# Machine-learning estimates

Crystal; Space group; System; Method; Remark; Result
cubic ordered Ga0.75Al0.25P; P-43m; substitutional germanium impurity at the phosphorus site (Ge_P), in the growth that favours it most; ML-r²SCAN with HSE06 band edges; further charges may be stable; formation energy with the Fermi level at midgap 0.61 eV
monoclinic FeCo12Ni3Ge8; Cm; neutral cobalt vacancy defect (Vac_Co), Co-rich; ML-r2SCAN; -; defect formation energy -0.11 eV
a-SiO2/SmO_x/a-HfO2 (3.6×10¹⁴ Sm atoms/cm² in the interlayer); -; -; ML-r2SCAN; "a learned potential made the glass; this method failed a lab check; the HfO2 is largely crystalline"; threshold voltage shift -0.492 V
Al(111) on SrMoO4(112) (scheelite structure); -; -; ML-r²SCAN+rVV10; this method failed a lab check; work of separation (WoS) 0.74 J/m^2
312 MAX phase Ti3C2Ge (10-11); -; -; ML-r2SCAN; -; surface energy σ 2.19 J/m^2
Li3Mg3AlP4; F-43m; -; ML-r²SCAN and r²SCAN+rVV10; -; low-frequency dielectric constant 11.1
amorphous B77Al13Si10 oxide; -; -; ML-r²SCAN+rVV10; a learned potential made the glass; energy of formation -2.65 eV/atom
NaCl(001) (rock salt type) covered by Au(111); -; -; ML-r²SCAN+rVV10 with HSE06 band edges; -; Schottky barrier height for electrons 3.72 eV
orthorhombic Cr5V; Amm2; -; ML-r2SCAN; -; bulk elastic modulus 104 GPa
La2O3(0001) (A-type sesquioxide type) covered by CuAu(101); -; -; ML-r²SCAN+rVV10 with HSE06 band edges; -; Schottky barrier height for electrons 2.65 eV
hexagonal ScTiN2; P63/mmc; neutral nitrogen vacancy defect (Vac_N), N-rich; ML-r2SCAN; -; defect formation energy 3.59 eV
non-crystalline Mg0.73Ta0.27O1.405; -; -; ML-r²SCAN+rVV10; a learned potential made the glass; energy of formation -3.00 eV/atom
amorphous Ga21Ge7Sb16Se56; -; -; ML-r²SCAN+D3; a learned potential made the glass; ΔE_f -0.38 eV/atom
Pd2PtB2; Immm; (110) surface; ML-r2SCAN; -; WF 4.96 eV
ZnTiO3(0001) (ilmenite type) covered by Cu(001); -; -; ML-r²SCAN+rVV10 with HSE06 band edges; -; Schottky barrier height for electrons 1.83 eV
hexagonal WN2; P-6m2; -; ML-r2SCAN; -; optical dielectric constant 13.1